Surrogate-model predictions for possibly hypothetical materials.

rhombohedral samarium oxide fluoride, Mg dopant on a Sm site by ML-r2SCAN with HSE06 band edges (remark: further charges may be stable; 4f levels left out) => (-/0) thermodynamic transition level above the valence band edge 1.37 eV
In2W3C3N6O8 in R3m, N vacancy by ML-HSE (remark: further charges may be stable) => (-/0) thermodynamic transition level above the valence band edge 2.16 eV
tetragonal Ag₂BeGeTe₄ in I-4, Sb dopant on a Ge site by ML-HSE (remark: further charges may be stable) => (-/0) thermodynamic transition level above the valence band edge 0.87 eV
monoclinic Cu₂ZnGeTe₃S in Cm, Al dopant on a Ge site by ML-r2SCAN+rVV10 with HSE06 band edges (remark: further charges may be stable) => (-/0) thermodynamic transition level above the valence band edge 0.03 eV
tetragonal zinc tin nitride (ZnSnN₂) in I-42d, N on the Zn site by ML-HSE (remark: further charges may be stable) => (-/0) thermodynamic transition level above the valence band edge 1.49 eV
trigonal YAgP₂Se₆ in P-31c, Mg dopant on an Y site by ML-r2SCAN with HSE06 band edges (remark: further charges may be stable) => (-/0) thermodynamic transition level above the valence band edge 0.44 eV
CuC2N3 in Cmcm, Pt on Cu's site by ML-r2SCAN+rVV10 with HSE06 band edges (remark: further charges may be stable) => (-/0) thermodynamic transition level above the valence band edge 2.41 eV
Ca3Zn2O5 in P21/m, N on O's site by ML-HSE (remark: further charges may be stable) => (-/0) thermodynamic transition level above the valence band edge 1.71 eV
rhombohedral Cs₃Ir₂H₉ in R-3c, vacancy on the Cs sublattice by ML-HSE (remark: further charges may be stable) => (-/0) thermodynamic transition level above the valence band edge 1.03 eV
cubic ordered Ga₀.₂₅Al₀.₇₅P in P-43m, O dopant on a P site by ML-HSE (remark: further charges may be stable) => (-/0) thermodynamic transition level above the valence band edge 1.87 eV
tetragonal zinc aluminum telluride (ZnAl₂Te₄) in I-4, vanadium dopant on a Zn site by ML-HSE (remark: further charges may be stable) => (-/0) thermodynamic transition level above the valence band edge 2.16 eV
Ba2TiO4 in P21/c, Nb on Ti's site by ML-DD-RSH-CAM (remark: further charges may be stable) => (-/0) thermodynamic transition level above the valence band edge 6.00 eV
monoclinic Zn₃GaN₃ in P2₁/c, Fe dopant on a Ga site by ML-r2SCAN with HSE06 band edges (remark: further charges may be stable) => (-/0) thermodynamic transition level above the valence band edge 1.56 eV
monoclinic SrYF₅ in C2/c, S dopant on a F site by ML-HSE (remark: further charges may be stable) => (-/0) thermodynamic transition level above the valence band edge 4.51 eV
orthorhombic InGa₂N₃ in Cmc2₁, Mg dopant on a Ga site by ML-r2SCAN with HSE06 band edges (remark: further charges may be stable) => (-/0) thermodynamic transition level above the valence band edge 0.18 eV
Al2GeSe in I-42d, N on Se's site by ML-HSE (remark: further charges may be stable) => (-/0) thermodynamic transition level above the valence band edge 0.03 eV